{"formula": "Cu4Pt7Rh", "sg": "P-3m1", "xc": "ML-r²SCAN", "bare plasma frequency ω_pl [eV]": 6.52}
{"formula": "O2Zn3Ga5", "sg": "R3m", "xc": "ML-r²SCAN", "bare plasma frequency ω_pl [eV]": 5.21}
{"formula": "Sn9Al4Sr7", "sg": "Fmm2", "xc": "ML-r²SCAN", "bare plasma frequency ω_pl [eV]": 1.94}
{"formula": "SnIn3Sr2", "sg": "Cmmm", "xc": "ML-r²SCAN", "bare plasma frequency ω_pl [eV]": 4.79}